Rough figures, taken from calculations and perturbed at random

Compound, Symmetry, Case, Method, Remark, Result
wurtzite GaN, -, P occupying one N site next to Be at a site normally held by Ga, approximate HSE06, Be_Ga–P_N(+5) can rearrange into a lower defect; Be_Ga–P_N(+5) has rearranged away from the named sites; Be_Ga–P_N(+5) may not be converged; Be_Ga–P_N can rearrange into a lower defect, "+5/+1 level, VBM-referenced 0.29 eV"
alpha-Al2O3, R-3c, Ge on the Al sublattice next to a single Ca atom replacing Al, approximate HSE06, -, thermodynamic charge transition level (+1/0) from the valence band 1.04 eV
"crystalline InGaZnO4, with Ga and Zn ordered in rows", -, nearest-neighbor pair of zinc in place of one gallium atom and a N_O substitution, approximate HSE06, the host may rearrange around N_O–Zn_Ga(+2), thermodynamic +2/-1 level above the valence band 1.97 eV